Estimates, from a fitted model

# ML-estimated energy gap [electronvolts]
Sn₀.₄₃Hf₀.₅₇Se₂: 0.9
MnSn₂S₄ (Fd3̄m): 1.1
Cu(YO₃)₂: 1.7
Mn₀.₀₉Ga₂Zn₀.₉₁Se₄: 2.4
Sr₀.₉Ba₀.₁Cu₂O₂: 3.2
Ba₂As₀.₈₅P₀.₁₅SbSe₅: 1.3
CeIr₀.₂₅As₆Os₀.₇₅: 0.36
CaCo₃Ge₂HS₉: 1.6